Estimated by a model fitted to DFT

Calculations on Ca on Ga's site next to N on Sb's site in zinc-blende GaSb with ML-HSE06 yield a fixed-charge binding energy for Ca_Ga(-1) + N_Sb(0) → Ca_Ga–N_Sb(-1) of 0.92 eV. With ML-predicted HSE06, we obtain for the first-neighbour pair formed by Mg occupying one Ga site and a single Sn atom replacing In in InGaZnO4 [P2/m] (an ordered alloy) a charge-neutral pair binding energy of 2.91 eV. Calculations on one C atom in place of a host Ga atom and the Zn-on-Ga substitution on neighbouring sites in β-Ga2O3 [C2/m] with estimated HSE06 yield a binding energy when E_F lies at mid-gap of 0.74 eV. With estimated HSE06, we obtain for one Lu atom in place of a host B atom with the W-on-B substitution as its nearest neighbour in bulk hexagonal BN a E_B (neutral) of 0.87 eV.